| compound | space group | method | result |
|---|---|---|---|
| Sc2NCl3 | Cmme | ML-r2SCAN meta-GGA | electronic dielectric constant 4.08 |
| La6Al2SiS14 | P3 | ML-HSE06 hybrid DFT | electronic dielectric constant 5.91 |
| RaV2In4Pt3S15 | P1 | ML-r2SCAN meta-GGA | r2SCAN high-frequency relative permittivity 7.50 |
| Fe2ZnO4 | I41/amd | ML-HSE06 hybrid DFT | electronic dielectric constant 4.82 |